Machine-learning estimates, not calculations

ML-predicted r2SCAN+rVV10 predicts that Fm-3m HoTe(100) on Fm-3m AgBr(100) (remark: this method failed a lab check: work of separation) has a work of separation of 0.8 J m⁻².